Learned estimates of DFT results for possibly hypothetical materials:

A dilute Cu solute in Al [P63/mmc] was studied in ML-r2SCAN meta-GGA, where its dissolution energy from the elemental solute equals -0.01 eV.

Within ML-r2SCAN meta-GGA, the (100) surface of Rh2BeGe [Fm-3m] is found to have a surface energy of 1.81 J/m2.

Within ML-r2SCAN meta-GGA, a stack with a mixed oxide of molybdenum (50%) and promethium (50%) between amorphous SiO2 and amorphous HfO2 (remark: a learned potential made the glass; this method failed a lab check; the HfO2 is largely crystalline) is found to have a change in threshold voltage of -0.354 V.

the crystalline HfNbC2–amorphous ZrO2 interface, with 2 O/nm² at the interface was studied in ML-r2SCAN meta-GGA (remark: a learned potential made the glass; this method failed a lab check), where its effective workfunction Φ_eff equals 4.72 eV.

YbRhGe (1 0 0) [Pnma] was studied in ML-r2SCAN meta-GGA, where its WF equals 2.70 eV.

An iron interstitial (Fe(i)) in SiO2 [C2/c] was studied in an ML model of the study of a defect (r2SCAN, against HSE06's band edges, with one trapped carrier's self-interaction removed) (remark: further charges may be stable), where its defect formation energy for a midgap Fermi level, minimized over the allowed atomic chemical potentials equals 3.16 eV.

the interface of InP with In0.3125Al0.4375Ga0.25As on a (001) GaSb substrate was studied in ML-HSE06 + spin-orbit coupling (remark: this method failed a lab check), where its conduction band step from InP to In0.3125Al0.4375Ga0.25As equals 0.10 eV.

bilayer FeIn2Se4 was studied in ML-r2SCAN+rVV10 (remark: this method failed a lab check), where its work of separation equals 0.274 J/m2.

Fe4Co4H6O15 [C2] was studied in ML-r2SCAN+U, where its bulk modulus B0 equals 145 GPa.

the interface of In0.125Ga0.875As0.6875P0.3125 with GaAs1−xSbx (x = 0.1875) on a (001) GaAs substrate was studied in ML-HSE06 + spin-orbit coupling (remark: this method failed a lab check), where its valence band step from GaAs0.8125Sb0.1875 to In0.125Ga0.875As0.6875P0.3125 equals -0.40 eV.

A magnesium vacancy (VMg) in MgSnSb2 [P-3] (in the growth regime where the defect forms most readily) was studied in ML-r2SCAN+rVV10 with HSE06 band edges (remark: further charges may be stable), where its E_form (EF at midgap) equals 1.24 eV.

MnAl4Ge5 [C2/m] was studied in ML-r2SCAN meta-GGA, where its ΔEf equals 0.04 eV/atom.

Within ML-r2SCAN with HSE06 band edges, the Ag/4H-SiC (000-1) interface (remark: this method failed a lab check) is found to have an n-type SBH of 1.53 eV.

Within ML-r2SCAN meta-GGA, Hf2V2N3 [C2/m] is found to have a resistivity ρ at 300 K of 39.8 μΩ-cm.

Within ML-r2SCAN meta-GGA, Ti3Zn5Pd4Rh5Au [Pmmm] is found to have a shear modulus of 75 GPa.

Within ML-RPBE, the (110) surface of FeIr3 [C2/m] is found to have an E_ads of OH (RPBE) of 0.04 eV.

Within ML-r2SCAN+rVV10, bilayer InAlS3 (remark: this method failed a lab check) is found to have a work of separation of 0.263 J/m2.

La2Ni2SnGe [P21] was studied in ML-r2SCAN meta-GGA, where its ΔEf equals -0.69 eV/atom.

Within ML-r2SCAN+rVV10, I4/m CsAgO(110) on P63/mmc Hf(0001) (remark: this method failed a lab check) is found to have a work of separation of 2.62 J/m2.

Within ML-r2SCAN meta-GGA, In12Fe4Ni2Hg15 [I4/mmm] is found to have a ΔEf of 0.07 eV/atom.

the 1L MoSe2/RuO2 (110) interface was studied in ML-r2SCAN+rVV10 with HSE06 band edges (remark: this method failed a lab check), where its n-type SBH equals 1.40 eV.

Within ML-r2SCAN+rVV10, amorphous As80Zn20 oxide (remark: a learned potential made the glass) is found to have a ρ of 4.28 g/cc.

Within ML-r2SCAN+rVV10, a Na2S (110)/KBr (110) stack (remark: this method failed a lab check) is found to have a work of separation of 0.45 J/m2.

Within ML-r2SCAN meta-GGA, the RuAl/Ge (111) interface is found to have an interfacial energy of 0.86 J/m2.

MgP4Te [Pc] was studied in ML-r2SCAN+rVV10, where its shear modulus equals 20.5 GPa.

NiRhGe [P-62m] was studied in ML-r2SCAN meta-GGA, where its resistivity ρ at 300 K equals 36.9 μΩ-cm.

VW4Y3 (1 1 0) [I4/mcm] was studied in ML-r2SCAN meta-GGA, where its surface energy equals 1.52 J/m2.

The (20-1) surface of K3YAs2S8 [C2/c] (from the bulk band edges) was studied in ML-r2SCAN+rVV10, where its ionisation energy equals 5.14 eV.

Within ML-r2SCAN meta-GGA, Na2CdO2 [Ibam] (remark: without LO-TO splitting) is found to have an ω_max(Γ) of 482 1/cm.

The (11-20) surface of ScTaMn4 [R3m] was studied in ML-r2SCAN meta-GGA, where its surface energy equals 2.07 J/m2.

Within ML-HSE06 hybrid DFT, a neutral oxygen vacancy (VO) in Na2(H3PO4)(SeO4) [Pc] (O-rich growth conditions) is found to have a ΔEf of 1.40 eV.

Within ML-r2SCAN meta-GGA, Ca3CoAl4O10 (0 1 0) [Pca21] (from the bulk band edges) is found to have an ionisation energy of 5.46 eV.